Estimates from a network trained on simulations for real and hypothetical materials

Crystal  Symmetry  System  Functional  Formation energy E_f [eV]
Ti6MnIr5  Cmmm  neutral missing Mn atom, Mn-rich  ML-r2SCAN  0.87
In2GaSi6As3  I41/acd  neutral missing As atom, As-rich  ML-r2SCAN+rVV10  2.93
La6MgCu2  Immm  neutral missing Cu atom, Cu-rich  ML-r2SCAN  0.54
In7AlP8  F-43m  neutral missing In atom, In-rich  ML-r2SCAN+rVV10  4.63
Ca2V2O7  P21/c  neutral missing Ca atom, Ca-rich  ML-r2SCAN  11.16
Pt2Mg3Sr9  C222  neutral missing Pt atom, Pt-rich  ML-r2SCAN  2.44
Hf4TiO4  I4/m  neutral Hf vacancy, Hf-rich  ML-r2SCAN  1.81
Ge(SO4)2  R3  neutral missing O atom, O-rich  ML-r2SCAN  1.91
RhAs2  P42/mmc  neutral missing Rh atom, Rh-rich  ML-r2SCAN  3.43
Ba5Hg2C  I4/mmm  neutral C vacancy, C-rich  ML-r2SCAN  0.01
ThTi3O8  I-42m  neutral missing O atom, O-rich  ML-r2SCAN  5.45
Rb3W2N5  I41  neutral N vacancy, N-rich  ML-r2SCAN  2.52